Ra<sub>2</sub>CuWO<sub>6</sub> [I4/mmm], at 300 kelvin by ML-r²SCAN → lattice thermal conductivity (c) 3.10 W/(m K)
Fm-3m K2Te(110) on Amm2 BaTiO3(010), fit 2 by ML-r²SCAN+rVV10 with HSE06 band edges → conduction offset (film less substrate) 0.96 eV